Surrogate-model predictions

compound & space group & system & functional & binding energy (positive if they attract) (Fermi level at mid-gap) [eV] \\
\hline
3C-CSi & F-43m, No. 216 & complex formed by an In substitutional on C and Fe at an interstitial site & ML-estimated hybrid DFT (HSE06) & 1.1 \\